Learned estimates of DFT results for possibly hypothetical materials (not simulated directly)

We ran ML-r2SCAN on alpha-lithium magnesium nitride in F-43m, #216 and found that its effective mass of holes is 1.59 mₑ.